# Machine-learning estimates for materials that may not exist

Within ML-r²SCAN with HSE06 band edges, a VPd2 contact on diamond (100) (remark: this method failed a lab check) is found to have an n-type Schottky barrier of 4.02 eV.
a MoNi4 contact on O-terminated diamond (111) was studied in ML-r²SCAN with HSE06 band edges (remark: this method failed a lab check), where its n-type Schottky barrier equals 3.75 eV.
Within ML-r²SCAN with HSE06 band edges, HfB2 on GaN(10-10) (remark: this method failed a lab check) is found to have an n-type Schottky barrier of 0.77 eV.
a Ni3Sb contact on N-terminated diamond (100) was studied in ML-r²SCAN with HSE06 band edges (remark: this method failed a lab check), where its n-type Schottky barrier equals 3.24 eV.
Within ML-r²SCAN with HSE06 band edges, TiAl2 on ZnO(0001) (remark: this method failed a lab check) is found to have an n-type Schottky barrier of -0.80 eV.
TaIr on InP(001) was studied in ML-r²SCAN with HSE06 band edges (remark: this method failed a lab check), where its n-type Schottky barrier equals 0.33 eV.
HfSi2 on H-terminated diamond(111) was studied in ML-r²SCAN with HSE06 band edges (remark: this method failed a lab check), where its n-type Schottky barrier equals 4.58 eV.
an YIr2 contact on SiGe (110) was studied in ML-r²SCAN with HSE06 band edges (remark: this method failed a lab check), where its n-type Schottky barrier equals 0.65 eV.
Within ML-r²SCAN with HSE06 band edges, Pt2Ge on β-Ga2O3(001) (remark: this method failed a lab check) is found to have an n-type Schottky barrier of 1.12 eV.
Within ML-r²SCAN with HSE06 band edges, a Zr3Si2 contact on GaN (000-1) (remark: this method failed a lab check) is found to have an n-type Schottky barrier of 0.76 eV.
a Nb3Ir contact on BeTe (001) was studied in ML-r²SCAN with HSE06 band edges (remark: this method failed a lab check), where its n-type Schottky barrier equals 2.06 eV.
an Er5Si3 contact on Si (111), with Al segregation was studied in ML-r²SCAN with HSE06 band edges (remark: this method failed a lab check; 4f levels left out), where its n-type Schottky barrier equals 0.34 eV.
a LaNi3 contact on GaAs (100) was studied in ML-r²SCAN with HSE06 band edges (remark: this method failed a lab check), where its n-type Schottky barrier equals 0.28 eV.
a V3Ir contact on SiGe (110) was studied in ML-r²SCAN with HSE06 band edges (remark: this method failed a lab check), where its n-type Schottky barrier equals 0.70 eV.
Within ML-r²SCAN with HSE06 band edges, CrB2 on GaN(10-10) (remark: this method failed a lab check) is found to have an n-type Schottky barrier of 0.88 eV.
PdCu on 3C-SiC(110) was studied in ML-r²SCAN with HSE06 band edges (remark: this method failed a lab check), where its n-type Schottky barrier equals 0.64 eV.
a PdCu3 contact on InP (100) was studied in ML-r²SCAN with HSE06 band edges (remark: this method failed a lab check), where its n-type Schottky barrier equals 0.38 eV.
Within ML-r²SCAN with HSE06 band edges, a FeCo2Ga contact on AlGaN2 (0001) (remark: this method failed a lab check) is found to have an n-type Schottky barrier of 1.83 eV.
an YTe contact on diamond (110) was studied in ML-r²SCAN with HSE06 band edges (remark: this method failed a lab check), where its n-type Schottky barrier equals 4.07 eV.
a PtBi2 contact on AlGaN2 (10-10) was studied in ML-r²SCAN with HSE06 band edges (remark: this method failed a lab check), where its n-type Schottky barrier equals 2.13 eV.
a Zr2Cu contact on AlGaAs2 (110) was studied in ML-r²SCAN with HSE06 band edges (remark: this method failed a lab check), where its n-type Schottky barrier equals 0.71 eV.
an AuCu3 contact on AlGaN2 (000-1) was studied in ML-r²SCAN with HSE06 band edges (remark: this method failed a lab check), where its n-type Schottky barrier equals 3.03 eV.
a Pt2Si contact on GaN (000-1) was studied in ML-r²SCAN with HSE06 band edges (remark: this method failed a lab check), where its n-type Schottky barrier equals 1.02 eV.
Within ML-r²SCAN with HSE06 band edges, a La2Sb contact on Ga2AsP (001) (remark: this method failed a lab check) is found to have an n-type Schottky barrier of 0.72 eV.
a Hf5Sn3 contact on CdZnTe2 (110) was studied in ML-r²SCAN with HSE06 band edges (remark: this method failed a lab check), where its n-type Schottky barrier equals 0.40 eV.
a LaGa2 contact on AlAs (001) was studied in ML-r²SCAN with HSE06 band edges (remark: this method failed a lab check), where its n-type Schottky barrier equals 0.54 eV.
Ta2C on Si(110) was studied in ML-r²SCAN with HSE06 band edges (remark: this method failed a lab check), where its n-type Schottky barrier equals 0.33 eV.
Within ML-r²SCAN with HSE06 band edges, an Au3Cu contact on Si (100), with Pd segregation (remark: this method failed a lab check) is found to have an n-type Schottky barrier of 0.64 eV.
a ReO3 contact on Ge (100) was studied in ML-r²SCAN with HSE06 band edges (remark: this method failed a lab check), where its n-type Schottky barrier equals 0.54 eV.
Sn on GaN(10-10) was studied in ML-r²SCAN with HSE06 band edges (remark: this method failed a lab check), where its n-type Schottky barrier equals 0.94 eV.
Within ML-r²SCAN with HSE06 band edges, ReO3 on 4H-SiC(000-1) (remark: this method failed a lab check) is found to have an n-type Schottky barrier of 2.09 eV.
Within ML-r²SCAN with HSE06 band edges, a HfW2 contact on InAs (100) (remark: this method failed a lab check) is found to have an n-type Schottky barrier of -0.40 eV.